Task: estimate the ML-r2SCAN+rVV10 result for the LaS2(0 1 0) surface in P2_1/c, monoclinic.
Answer: surface energy 0.85 J/m²

Task: estimate the ML-r2SCAN result for the Ca4ScO5(3 1 0) surface in I4/m, tetragonal.
Answer: surface energy 0.70 J/m²

Task: estimate the ML-r2SCAN result for the Ti3Zn6Hg3Sb10As8(1 1 0) surface in I-42d, tetragonal.
Answer: surface energy 0.49 J/m²

Q: What does ML-r2SCAN+rVV10 give for the Ba3La3Al9TeO20(1 0 0) surface in P2_1/c, monoclinic?
A: The surface energy is 1.23 J/m².

Task: estimate the ML-r2SCAN result for the BaSrCa2(1 1 0) surface in P4mm, tetragonal.
Answer: surface energy 0.40 J/m²

Task: estimate the ML-PBEsol result for the Ba28Cd4In5S20(0 1 0) surface in Fmm2, orthorhombic.
Answer: surface energy 0.39 J/m²

Q: What does ML-r2SCAN give for the (041) surface of Ca5Sn2Sb6 in Pbam?
A: The surface energy is 0.51 J/m².

Task: estimate the ML-r2SCAN result for the SmFrOSe(1 0 3) surface in P4/nmm, tetragonal.
Answer: surface energy 0.42 J/m²

Task: estimate the ML-r2SCAN result for the Ti3Mo5Ir2(1 0 3) surface in P4/mmm, tetragonal.
Answer: surface energy 2.86 J/m²

Q: What does ML-r2SCAN+rVV10 give for the PtSnS4(01-13) surface in P-3m1, trigonal?
A: The surface energy is 0.66 J/m².

Task: estimate the ML-r2SCAN+rVV10 result for the (001) surface of HfCa7In16Si8As32 in I-42m.
Answer: surface energy 0.82 J/m²

Q: What does ML-r2SCAN give for the RbScHfSe4(1 0 3) surface in P4_122, tetragonal?
A: The surface energy is 0.39 J/m².

Q: What does ML-r2SCAN give for the NbCr4(1 0 5) surface in I4/mmm, tetragonal?
A: The surface energy is 2.58 J/m².

Q: What does ML-PBEsol give for the (11-20) surface of Zr4OS3 in P-6m2?
A: The surface energy is 1.77 J/m².

Q: What does ML-r2SCAN+rVV10 give for the K3Ba2US6(2 0 3) surface in C2/m, monoclinic?
A: The surface energy is 0.47 J/m².

Task: estimate the ML-r2SCAN result for the Ca4HfC9(3 2 1) surface in Im-3m, cubic.
Answer: surface energy 0.99 J/m²

Q: What does ML-r2SCAN+rVV10 give for the (11-20) surface of CdZnTeSe in R3m?
A: The surface energy is 0.41 J/m².

Q: What does ML-r2SCAN give for the (001) surface of Zn15SnSi16As8P24 in P1?
A: The surface energy is 0.90 J/m².

Task: estimate the ML-r2SCAN result for the Cu3S2(01-12) surface in R-3m, rhombohedral.
Answer: surface energy 0.31 J/m²

Q: What does ML-r2SCAN give for the (013) surface of V13O14 in P-1?
A: The surface energy is 1.43 J/m².

Q: What does ML-PBEsol give for the YCo3La(1 0 0) surface in Pm-3m, cubic?
A: The surface energy is 1.13 J/m².

Q: What does ML-r2SCAN give for the (310) surface of KAg9S2 in I41/amd?
A: The surface energy is 0.63 J/m².

Task: estimate the ML-r2SCAN result for the (110) surface of ScV3SiO11 in C2221.
Answer: surface energy 0.61 J/m²

Task: estimate the ML-r2SCAN result for the RhAu(1 1 0) surface in P2_13, cubic.
Answer: surface energy 1.51 J/m²